* trigonal SiO2 (10-10) with a Ba2ZnSb2 (110) overlayer: ML-r²SCAN+rVV10 with HSE06 band edges valence offset (film less substrate) 4.86 eV
* MgSc2Se4 in I-42d, (101) surface: ML-r²SCAN+rVV10 ionization potential 5.83 eV